Output of a DFT surrogate for materials that may not exist

formula & space group & system & functional & result \\
\hline
Ti4InPN2 & P-6m2 & (21-30) surface & ML-RPBE & adsorption energy of OH by RPBE -1.6 eV \\
Ba$_{4}$Hf$_{3}$ZrAl$_{8}$O$_{24}$ & No. 119 & (114) surface & an ML model of the study of adsorption in HSE06 (starting from r2SCAN's structures) & adsorption energy of OH by HSE06 0.2 eV \\
Pr3Pd2Rh3 & P-62m & (11-21) surface & an ML model of the study of adsorption in HSE06+D4 (starting from r2SCAN's structures) & adsorption energy of CO by HSE06+D4 -2.6 eV \\
Sc$_{2}$Y$_{2}$Ge & No. 139 & (105) surface & an ML model of the study of adsorption in HSE06 (starting from r2SCAN's structures) & adsorption energy of F by HSE06 -3.3 eV \\
MgCuGa & P-62m & (11-21) surface & ML-r²SCAN & adsorption energy of N by r2SCAN 0.0 eV \\
Y$_{4}$HfN$_{5}$ & No. 87 & (001) surface & ML-RPBE & adsorption energy of H by RPBE 0.0 eV \\
AgBi$_{2}$Se$_{3}$ & No. 164 & (0001) surface & an ML model of the study of adsorption in HSE06+D4 (starting from r2SCAN+rVV10's structures) & adsorption energy of H by HSE06+D4 0.5 eV \\
skutterudite IrSb$_{3}$ & - & (100) surface & ML-RPBE & adsorption energy of OH by RPBE 0.1 eV \\
Ti$_{3}$Zr & No. 223 & (100) surface & ML-RPBE & adsorption energy of H by RPBE -0.9 eV \\
UN$_{2}$ & No. 225 & (111) surface & an ML model of the study of adsorption in HSE06 (starting from r2SCAN+rVV10's structures) & adsorption energy of H by HSE06 -1.3 eV \\
Li$_{3}$Co$_{2}$Al$_{3}$ & No. 160 & (11$\bar{2}$0) surface & an ML model of the study of adsorption in HSE06 (starting from r2SCAN's structures) & adsorption energy of Cl by HSE06 -2.2 eV \\
Ag$_{2}$MgSnTe$_{4}$ & No. 82 & (100) surface & an ML model of the study of adsorption in HSE06+D4 (starting from r2SCAN+rVV10's structures) & adsorption energy of H by HSE06+D4 0.3 eV \\